Values estimated by a neural network for materials that may not exist (not first-principles results):

Calculations on an Ag(110)/CaHBr(001) stack, coincidence cell 2 with ML-r2SCAN+rVV10 (remark: this method failed a lab check) yield a work of separation of 0.36 J/m².

With ML-r2SCAN+rVV10, we obtain for a HfW2(111)/Ca3SiO(110) stack (remark: this method failed a lab check) a work of separation of 2.61 J/m².

Calculations on P-6m2 TaN(10-10) on P43212 ZnP2(001), fit 2 with ML-r2SCAN+rVV10 (remark: this method failed a lab check) yield a work of separation of 0.78 J/m².

Calculations on a BaO2(001)/MgTi2O5(001) stack with ML-r2SCAN+rVV10 (remark: this method failed a lab check) yield a work of separation of 0.83 J/m².

With ML-r2SCAN+rVV10, we obtain for a hexagonal CdSe(11-20)/cubic ZnS(110) stack (remark: this method failed a lab check) a work of separation of 0.34 J/m².

Calculations on a Ni2In3(10-10)/Si(110) stack, coincidence cell 2 with ML-r2SCAN+rVV10 (remark: this method failed a lab check) yield a work of separation of 2.34 J/m².

Calculations on P4/mmm FePd(101) on Pm-3m RbCaF3(100) with ML-r2SCAN+rVV10 (remark: this method failed a lab check) yield a work of separation of 0.68 J/m².

With ML-r2SCAN+rVV10, we obtain for P-3m1 MgCl2(0001) on Fd-3m Si(100) (remark: this method failed a lab check) a work of separation of 0.19 J/m².

Calculations on a rhombohedral LaAlO3(01-12)/CdTe(100) stack with ML-r2SCAN+rVV10 (remark: this method failed a lab check) yield a work of separation of 0.94 J/m².

Calculations on a LaBO3(100)/Si(111) stack with ML-r2SCAN+rVV10 (remark: this method failed a lab check) yield a work of separation of 1.49 J/m².

With ML-r2SCAN+rVV10, we obtain for a NbBO4(110)/SrIn2P2(0001) stack (remark: this method failed a lab check) a work of separation of 1.05 J/m².

Calculations on a cubic ZnS(110)/CaZn2P2(0001) stack with ML-r2SCAN+rVV10 (remark: this method failed a lab check) yield a work of separation of 0.73 J/m².

With ML-r2SCAN+rVV10, we obtain for a Cu2GeTe3(101)/cubic La(111) stack, coincidence cell 2 (remark: this method failed a lab check) a work of separation of 2.44 J/m².

With ML-r2SCAN+rVV10, we obtain for a Ta(110)/MgGeN2(010) stack (remark: this method failed a lab check) a work of separation of 3.19 J/m².

Calculations on Fm-3m Pt(111) on R-3m Bi3Se4(0001) with ML-r2SCAN+rVV10 (remark: this method failed a lab check) yield a work of separation of 1.80 J/m².

Calculations on Pm-3m Sr3BiN(110) on Cmcm Ta3N5(001) with ML-r2SCAN+rVV10 (remark: this method failed a lab check) yield a work of separation of 1.86 J/m².

Calculations on a BaCl2(001)/FeP2(001) stack with ML-r2SCAN+rVV10 (remark: this method failed a lab check) yield a work of separation of 0.51 J/m².

With ML-r2SCAN+rVV10, we obtain for a BaMoO3(100)/BaNbO3(100) stack (remark: this method failed a lab check) a work of separation of 3.40 J/m².

With ML-r2SCAN+rVV10, we obtain for a monoclinic MoO2(100)/ScNiSb(110) stack (remark: this method failed a lab check) a work of separation of 1.70 J/m².

With ML-r2SCAN+rVV10, we obtain for Pna21 ZnCl2(100) on Imma Zn2SnO4(001) [spinel (100)] (remark: this method failed a lab check) a work of separation of 1.02 J/m².

Calculations on a Sn(100)/BiOCl(001) stack with ML-r2SCAN+rVV10 (remark: this method failed a lab check) yield a work of separation of 0.31 J/m².

With ML-r2SCAN+rVV10, we obtain for a LuMg(111)/InGaO3(0001) stack (remark: this method failed a lab check) a work of separation of 4.54 J/m².

Calculations on a NdMg2(111)/Ni3Sn4(100) stack with ML-r2SCAN+rVV10 (remark: this method failed a lab check) yield a work of separation of 2.76 J/m².

Calculations on an YPd3(110)/YSF(0001) stack with ML-r2SCAN+rVV10 (remark: this method failed a lab check) yield a work of separation of 1.26 J/m².

With ML-r2SCAN+rVV10, we obtain for a HgCdTe2(100) [zincblende (110)]/GdAlO3(110) stack (remark: this method failed a lab check) a work of separation of 0.54 J/m².

With ML-r2SCAN+rVV10, we obtain for a CsS(101)/MgAl2Se4(0001) stack (remark: this method failed a lab check) a work of separation of 0.16 J/m².

With ML-r2SCAN+rVV10, we obtain for an YSb(100)/PbS(100) stack (remark: this method failed a lab check) a work of separation of 0.86 J/m².

With ML-r2SCAN+rVV10, we obtain for Cmcm Zr3AlN(010) on Pnma IrGe(001) (remark: this method failed a lab check) a work of separation of 4.22 J/m².

Calculations on F-43m ErAuSn(110) on Fddd BaAu2P4(011) with ML-r2SCAN+rVV10 (remark: this method failed a lab check) yield a work of separation of 1.91 J/m².

With ML-r2SCAN+rVV10, we obtain for an InGaAs2(100) [zincblende (110)]/rhombohedral Ga2O3(0001) stack (remark: this method failed a lab check) a work of separation of 0.80 J/m².

Calculations on a TiAlN2(001) [rock salt (100)]/CoSi2(111) stack, coincidence cell 2 with ML-r2SCAN+rVV10 (remark: this method failed a lab check) yield a work of separation of 2.56 J/m².

Calculations on P-3m1 Ag2F(10-10) on P63/mmc Hf2S(0001) with ML-r2SCAN+rVV10 (remark: this method failed a lab check) yield a work of separation of 4.30 J/m².